Surrogate-model predictions for real and hypothetical materials.

| Compound | Symmetry | System | Functional | Predicted E$_{g}$,surf [eV] |
|---|---|---|---|---|
| (110) HgCd$_{2}$Te$_{2}$Se surface | Cmc2$_{1}$, no. 36 | - | ML-r2SCAN+rVV10 | 0.59 |
| (010) scandium oxide surface | Fddd, no. 70 | - | ML-r2SCAN+rVV10 | 3.75 |
| BRbTiO4 | P4/nmm | (001) surface | ML-DFT-r2SCAN | 3.14 |
| (10-10) iron selenide surface | P6$_{3}$mc, no. 186 | - | ML-DFT-r2SCAN | 0.49 |